* β-(In$_{0.125}$Ga$_{0.875}$)$_2$O$_3$/β-AlGaO$_3$ heterojunction (substrate: β-Al$_{0.75}$Ga$_{1.25}$O$_3$(010)): an ML model of a dielectric-dependent hybrid with spin–orbit coupling (remark: this method failed a lab check) CBO (second layer − the first layer) 1.43 eV
* Ba0.5Sr0.5ZrO3/SrZr0.5Sn0.5O3 on KNb0.75Sb0.25O3(001): an ML model of a dielectric-dependent hybrid with spin–orbit coupling (remark: this method failed a lab check) CBO (second layer − the first layer) 1.11 eV
* PbSn0.75Ti0.25O3/Sr0.5Pb0.5HfO3 on Ba0.5Pb0.5SnO3(001): an ML model of a dielectric-dependent hybrid with spin–orbit coupling (remark: this method failed a lab check) CBO (second layer − the first layer) 1.18 eV
* BiScO$_3$/YScO$_3$ heterojunction (substrate: PrScO$_3$(001)): an ML model of a dielectric-dependent hybrid with spin–orbit coupling (remark: this method failed a lab check) CBO (second layer − the first layer) 2.18 eV
* LaGaO$_3$/NaSbO$_3$ heterojunction (substrate: LaScO$_3$(001)): an ML model of a dielectric-dependent hybrid with spin–orbit coupling (remark: this method failed a lab check) CBO (second layer − the first layer) -3.12 eV
* Na$_{0.5}$Ag$_{0.5}$TaO$_3$/Sr$_{0.5}$Pb$_{0.5}$TiO$_3$ heterojunction (substrate: CaTiO$_3$(001)): an ML model of a dielectric-dependent hybrid with spin–orbit coupling (remark: this method failed a lab check) CBO (second layer − the first layer) -0.26 eV
* BiLuO$_3$/SrSn$_{0.5}$Ti$_{0.5}$O$_3$ heterojunction (substrate: LaYO$_3$(001)): an ML model of a dielectric-dependent hybrid with spin–orbit coupling (remark: this method failed a lab check) CBO (second layer − the first layer) -0.03 eV
* KNbO3/LaGa0.5In0.5O3 on SrSnO3(001): an ML model of a dielectric-dependent hybrid with spin–orbit coupling (remark: this method failed a lab check) CBO (second layer − the first layer) 2.23 eV
* LaAl$_{0.75}$Y$_{0.25}$O$_3$/BaTiO$_3$ heterojunction (substrate: LaGa$_{0.25}$In$_{0.75}$O$_3$(001)): an ML model of a dielectric-dependent hybrid with spin–orbit coupling (remark: this method failed a lab check) CBO (second layer − the first layer) -2.74 eV
* KSbO3/Sr0.5Pb0.5TiO3 on PbZr0.75Ti0.25O3(001): an ML model of a dielectric-dependent hybrid with spin–orbit coupling (remark: this method failed a lab check) CBO (second layer − the first layer) 2.37 eV
* β-AlGaO$_3$/β-(In$_{0.125}$Ga$_{0.875}$)$_2$O$_3$ heterojunction (substrate: β-Al$_{1.5}$Ga$_{0.5}$O$_3$(010)): an ML model of a dielectric-dependent hybrid with spin–orbit coupling (remark: this method failed a lab check) CBO (second layer − the first layer) -1.49 eV
* La$_{0.5}$Bi$_{0.5}$Ga$_{0.5}$Sc$_{0.5}$O$_3$/PbSn$_{0.75}$Ti$_{0.25}$O$_3$ heterojunction (substrate: CaSnO$_3$(001)): an ML model of a dielectric-dependent hybrid with spin–orbit coupling (remark: this method failed a lab check) CBO (second layer − the first layer) -0.57 eV